Estimated by a model fitted to DFT

crystal, functional, remark, result
Fd-3m ZrMo2(110) on P6/mmm HfB2(0001), estimated r2SCAN+rVV10, -, work of interfacial separation 5.9 J/m2
I4/mcm Mo2B(101) on I4/mmm Ca4P2O(001), estimated r2SCAN+rVV10, this method failed a lab check: work of separation, work of interfacial separation 1.8 J/m2
Al (111) on a NiSi (210) substrate, estimated r2SCAN+rVV10, "this method has passed no lab check, and failed one on pairs that react", work of separation (WoS) 2.5 J/m2
β-Co (100) deposited on orthorhombic Sr2SnS4 (010), estimated r2SCAN+rVV10, this method failed a lab check: work of separation, work of interfacial separation 1.4 J/m2